Ag9BTe6 (P1) by ML-r2SCAN => hole mass 0.77 m_e